formula	functional	remark	result
I4/mmm Bi2O2Se(103) on Pnnm RuAs2(001), fit 2	ML-r2SCAN+rVV10 with HSE06 band edges	-	valence band offset (Bi2O2Se relative to RuAs2) -0.84 eV
GdAlO3(100) [Pnma] with a ZnTe(110) [F-43m] overlayer, lattice match 2	ML-r2SCAN+rVV10 with HSE06 band edges	4f levels left out	valence band offset (ZnTe relative to GdAlO3) 3.10 eV
BiOI(001) [P4/nmm] with a ZnO(11-20) [P63mc] overlayer	ML-r2SCAN+rVV10 with HSE06 band edges	-	valence band offset (ZnO relative to BiOI) 0.58 eV
MgTe2(110) [Pa-3] with a TiO2(100) [P42/mnm] overlayer	ML-r2SCAN+rVV10 with HSE06 band edges	-	valence band offset (TiO2 relative to MgTe2) -2.62 eV
PtP2(100) [Pa-3] with a Pb2ZrTiO6(110) [I4mm] [perovskite (100)] overlayer	ML-r2SCAN+rVV10 with HSE06 band edges	-	valence band offset (Pb2ZrTiO6 relative to PtP2) -1.78 eV
Pnnm RuP2(010) on P3221 SiO2(10-10)	ML-r2SCAN+rVV10 with HSE06 band edges	-	valence band offset (RuP2 relative to SiO2) 3.27 eV
C2/c SrGeO3(10-1) on R-3m RbLaO2(0001)	ML-r2SCAN+rVV10 with HSE06 band edges	-	valence band offset (SrGeO3 relative to RbLaO2) -4.23 eV
Bi2O2Se(101) [I4/mmm] with a BaHBr(001) [P4/nmm] overlayer	ML-r2SCAN+rVV10 with HSE06 band edges	-	valence band offset (BaHBr relative to Bi2O2Se) -1.29 eV
Mg2Sn(110) [Fm-3m] with a CaSe(100) [Fm-3m] overlayer, lattice match 3	ML-r2SCAN+rVV10 with HSE06 band edges	-	valence band offset (CaSe relative to Mg2Sn) -2.39 eV
BaSe(100) [Fm-3m] with a Mg2Si(111) [Fm-3m] overlayer	ML-r2SCAN+rVV10 with HSE06 band edges	-	valence band offset (Mg2Si relative to BaSe) 2.10 eV
BaSnO3(100) [Pm-3m] with a Ga2AsP(001) [P-4m2] [zincblende (100)] overlayer	ML-r2SCAN+rVV10 with HSE06 band edges	-	valence band offset (Ga2AsP relative to BaSnO3) 2.09 eV
Ba3P2O8(01-15) [R-3m] with a SrSnO3(001) [Pnma] overlayer	ML-r2SCAN+rVV10 with HSE06 band edges	-	valence band offset (SrSnO3 relative to Ba3P2O8) 0.37 eV